Estimated by a model fitted to DFT

[ML-r2SCAN+rVV10] orthorhombic ScAlO3(100) on top of rhombohedral MgTiO3(10-14): work of separation = 2.44 J/m^2
[ML-r2SCAN+rVV10] tetragonal MnO2(100) on top of cubic GeTe(110): work of separation = 1.04 J/m^2
[ML-r2SCAN+rVV10] rhombohedral Ga7Te10(01-12) on top of cubic Dy2O3(110): work of separation = 0.71 J/m^2
[ML-r2SCAN+rVV10] cubic BaF2(111) on top of MoSi2-type OsAl2(001): work of separation = 0.83 J/m^2
[ML-r2SCAN+rVV10] hexagonal Co(0001) on top of β-ZrMo2O8(11-1) (remark: this method failed a lab check: work of separation): work of separation = 1.46 J/m^2
[ML-r2SCAN+rVV10] CuAu(101) on WB(110) (α-MoB structure) (remark: this method has passed no lab check, and failed one on pairs that react): work of separation = 2.7 J/m^2
[ML-r2SCAN+rVV10] Pm-3n Mo3Ge(100) on P63/mmc Mg(10-11): work of separation = 2.54 J/m^2
[ML-r2SCAN+rVV10] P-3m1 PtSe2(0001) on F-43m ZnS(111)B (remark: this method failed a lab check: work of separation): work of separation = 0.44 J/m^2